Sr2YAlS5 in Cmc21 / ML-r2SCAN+rVV10 / predicted dE_g^dir/d ln V 2.5 eV
TeAt in C2/m / ML-r2SCAN meta-GGA / predicted dE_g^dir/d ln V 1.0 eV
trigonal silver aluminium oxide (AgAlO2) in #157 / ML-r2SCAN meta-GGA / predicted dE_g^dir/d ln V -3.7 eV
triclinic Tb6NiI10 (terbium nickel iodide) in #2 / ML-r2SCAN+rVV10 (remark: 4f levels left out) / predicted dE_g^dir/d ln V 2.0 eV